Surrogate-model predictions

At the estimated r2SCAN+rVV10 level, calcite-structured MgCO3(10−14) covered by Al(111) (remark: this method failed a lab check: a work of adhesion's change between two substrates) shows a work of separation of 0.37 J/m².